Surrogate-model predictions

formula; theory; remark; result
VN (100)/Ta5B6 (111) junction; ML-r2SCAN+rVV10; -; interface separation energy 2.47 J/m2
Ga (111)/W2C (111) junction; ML-r2SCAN+rVV10; -; interface separation energy 3.56 J/m2
NdCd (100)/Na2PtO2 (011) junction; ML-r2SCAN+rVV10; this method failed a lab check: work of separation; interface separation energy 1.2 J/m2
Pd7Se4 (010)/Cu3Al (100) junction; ML-r2SCAN+rVV10; -; interface separation energy 2.53 J/m2
Pt3Te4 (0001)/BeS (111)A junction; ML-r2SCAN+rVV10; this method failed a lab check: work of separation; interface separation energy 0.38 J/m2
V-terminated A15-type V3Si (001) covered by CuAu (101); ML-r2SCAN+rVV10; this method has passed no lab check, and failed one on pairs that react; work of interfacial separation per unit area 3.15 J/m2
tetragonal MoO2 (101)/Y2C (0001) junction; ML-r2SCAN+rVV10; -; interface separation energy 3.4 J/m2
Pbam Ru5Si3(010) on Pn-3m SiC2N4(110); ML-r2SCAN+rVV10; this method failed a lab check: work of separation; interface separation energy 0.95 J/m2
SrO2 (001)/cubic C (111) junction; ML-r2SCAN+rVV10; -; interface separation energy 0.71 J/m2
TiAl (001)/ScGe2 (021) junction; ML-r2SCAN+rVV10; -; interface separation energy 3.57 J/m2
Fm-3m VH2(111) on R-3m Ba3As2O8(0001); ML-r2SCAN+rVV10; this method failed a lab check: work of separation; interface separation energy 0.38 J/m2
ScB2 (11-20)/K2PtCl4 (201) junction; ML-r2SCAN+rVV10; this method failed a lab check: work of separation; interface separation energy 0.66 J/m2
Ti8C5 (01-12)/KGa3 (112) junction; ML-r2SCAN+rVV10; this method failed a lab check: work of separation; interface separation energy 2.02 J/m2
RbTmS2 (10-11)/Li2AgSb (110) junction; ML-r2SCAN+rVV10; -; interface separation energy 0.7 J/m2
KCl (110)/BeAl2O4 (010) junction; ML-r2SCAN+rVV10; -; interface separation energy 0.48 J/m2
LuPd (100)/Li2Te (110) junction; ML-r2SCAN+rVV10; this method failed a lab check: work of separation; interface separation energy 0.96 J/m2
Pm-3m TiIr3(111) on Fm-3m Co2MnSi(110); ML-r2SCAN+rVV10; -; interface separation energy 4.79 J/m2
FeP2 (001)/SnSe (111) [Cmcm] junction; ML-r2SCAN+rVV10; -; interface separation energy 1.34 J/m2
Fm-3m PbSe(111) on P63mc CdS(11-20); ML-r2SCAN+rVV10; -; interface separation energy 0.42 J/m2
Fm-3m K2Te(110) on Fm-3m CaS(100); ML-r2SCAN+rVV10; -; interface separation energy 0.39 J/m2
CoPt (101)/Nb3Sn (100) junction; ML-r2SCAN+rVV10; -; interface separation energy 3.63 J/m2
Cr2AlC (0001)/Sc2S3 (001) junction; ML-r2SCAN+rVV10; this method failed a lab check: work of separation; interface separation energy 1.94 J/m2
WTe2 (001)/SnS (100) junction; ML-r2SCAN+rVV10; this method failed a lab check: work of separation; interface separation energy 0.34 J/m2
InSb (110)/MgBr2 (0001) junction; ML-r2SCAN+rVV10; -; interface separation energy 0.15 J/m2
SrPd5 (0001)/Sb2TeSe2 (0001) junction; ML-r2SCAN+rVV10; this method failed a lab check: work of separation; interface separation energy 1.53 J/m2
Cr2O3 (01-12)/MgTa2O6 (101) junction; ML-r2SCAN+rVV10; -; interface separation energy 1.48 J/m2
Fm-3m VH2(111) on R-3m KLaO2(10-14); ML-r2SCAN+rVV10; this method failed a lab check: work of separation; interface separation energy 0.61 J/m2
Pd (110)/GeS (100) junction; ML-r2SCAN+rVV10; this method failed a lab check: work of separation; interface separation energy 2.37 J/m2
Ag (110)/Bi (0001) junction; ML-r2SCAN+rVV10; -; interface separation energy 1.03 J/m2
TiTc (100)/NaCl (100) junction; ML-r2SCAN+rVV10; this method failed a lab check: work of separation; interface separation energy 0.46 J/m2
Ba2PCl (0001)/trigonal La2O3 (01-11) junction; ML-r2SCAN+rVV10; -; interface separation energy 0.32 J/m2
Fm-3m Pt(111) on Fm-3m Pd(100); ML-r2SCAN+rVV10; -; interface separation energy 3.67 J/m2